Please note that all values here are machine-learned estimates of the indicated method's results, not actual calculations or measurements. Some random noise has been added.

The entry for one C atom in place of a host Si atom at the buried interface of Lu-covered Si(110) (remark: an idealized interface) records the estimated r2SCAN interface segregation energy as -0.8 eV.
Evaluating the neutral-pair binding energy for Ta at a site normally held by W with an added Ag atom on top of the layer as its nearest neighbour in monolayer WS2 with estimated HSE06 gives 1.88 eV.
In the case of one Ta atom in an interstitial position captured by an empty Al lattice site in AlAs (F-43m), the pairing energy (isolated neutral defects minus neutral pair, positive if bound) from estimated HSE06 is 4.6 eV.
At the estimated HSE06 level, the neutral-state binding energy for the nearest-neighbour configuration of an interstitial Ni atom and the Pt_i defect in bulk 2H-MoS2 is 0.8 eV.
The estimated HSE06 number for the pair binding energy of an extra Ag atom between lattice sites immediately neighbouring substitutional As on the Te site in CdTe (remark: all defects neutral) is 1.42 eV.
The estimated r2SCAN+rVV10 prediction for the relaxed work of separation (cost per unit area of detaching the film, with the impurity on the more favourable face) of Rh(111) deposited over 1.2e15 atoms/cm² of N on LiNbO3(11-20) (lithium niobate structure) (remark: this method failed a lab check: a work of adhesion's change between two substrates) is 0.2 J/m2.
The estimated HSE06 result for the defect-pair binding energy of the F_Si substitutional defect directly beside one Cu atom in an interstitial position in SiGe, ordered as zinc blende (the real alloy is random) (remark: all defects neutral) is 2.40 eV.
Note on Se on a host lattice site at the interface of Si(111) with an overlayer of Zr5Si3 (Mn5Si3 type) (remark: an idealized interface): interface segregation energy (lowest-energy interface site minus semiconductor bulk site) with estimated r2SCAN is -2.25 eV.
Next is the vacancy-dopant cluster Sn3V in germanium (remark: all defects neutral), where estimated HSE06 puts the total vacancy-dopant binding energy at about 1.98 eV.
Note that the estimated HSE06 pair binding strength (energy by which the neutral pair lies below its separate neutral constituents) for a complex of La occupying one In site and a vacancy on the Zn sublattice at nearest-neighbour separation in crystalline InGaZnO4, with Ga and Zn ordered in rows is about 0.3 eV.
For TiN(001) bonded to rhenium diboride-type ReB2(11-20) with S at a coverage of 0.62 ML in between (remark: this method has passed no lab check, and failed one on pairs that react), the estimated r2SCAN+rVV10 interfacial work of separation (both surfaces relaxed, impurity retained by the one that binds it more strongly) is about 0.8 J/m2.
For SiGe (F-43m) containing Co occupying one Si site and one Cr atom in place of a host Ge atom as nearest neighbours, the estimated HSE06 pair dissociation energy (energy needed to split the neutral pair into isolated neutral defects) is 1.3 eV.
For one Ru atom in place of a host Ga atom adjacent to Ca on the In sublattice in In0.5Ga0.5As, with In and Ga in alternate (001) planes (the real alloy is mostly random), we find the estimated HSE06 pair stabilization energy (energy saved by combining two neutral defects into a neutral complex) to be 0.4 eV.
